Estimated by a model fitted to DFT

ML-estimated r2SCAN run on SiC, vacancy-mediated Ta_Si (V_Si partner) with charge +2, 4H finished: migration barrier = 5.44 eV
ML-predicted r2SCAN run on TiO2 [P42/mnm], migration of interstitial Mo, rutile, charge +6 finished: migration enthalpy = 1.3 eV
ML-estimated r2SCAN run on HfO2, +3 state of interstitially diffusing N, polar orthorhombic finished: energy barrier for diffusion (excluding formation) = 0.93 eV
estimated r2SCAN run on Ge, -1 state of P interstitial, diamond-cubic finished: activation energy for migration = 0.64 eV
ML-r2SCAN run on Si [Fd-3m], Re hopping via vacancies, diamond-cubic, on Si's site, paired with a vacancy of Si, charge -1 finished: migration barrier = 2.1 eV
estimated HSE06 run on YOF [R-3m], Zr_int in the +4 charge state, rhombohedral finished: activation energy for migration = 2.42 eV